Estimates, from a fitted model

# ML-estimated enthalpy of formation [eV/atom]; ML-estimated incompressibility [GPa]
RbCo(SO$_4$)$_2$ | -1.69 36.2
Zr$_{0.1918}$Ti$_{0.754}$Mn$_{0.0822}$Al$_{0.972}$ | -0.43 116
Rb$_3$InV$_2$O$_8$ | -2.35 46.4
CsAuBr4 (space group P21/c) | -0.88 10.7
Sr$_5$Sc$_5$O$_{14}$ | -3.51 125
Co$_{11}$Ga$_{19}$ | -0.28 137
BaCO$_2$ | -2.23 53
SmTe$_7$Se$_2$ | -0.46 34.8
PRh | -0.71 192
B$_2$Ru$_3$ | -0.26 313
GeLaNi4 | -0.47 129
Ce$_3$MnP$_3$O$_{14}$ | -3.21 116
iron(III) iodide | -0.30 12.8
Eu$_6$WO$_{12}$ | -3.30 150
GaHS2 | -0.68 32.4
LuPt$_5$ (space group F$\bar{4}$3m, No. 216) | -0.56 213